Formula	Symmetry	System	Functional	Result
rhombohedral Rb2TiTe3O12	No. 166	-	ML-HSE06	electronic permittivity 3.62
CrB-type LuGa	-	(110) surface	ML-r2SCAN	surface energy 1.54 J/m2
Ti(11-20)–single-layer MoTe2 interface	-	-	ML-r2SCAN+rVV10	unrelaxed work of separation 2.40 J/m²
CaMg2Al2	P4/mbm	-	ML-r2SCAN	predicted band gap 0.00 eV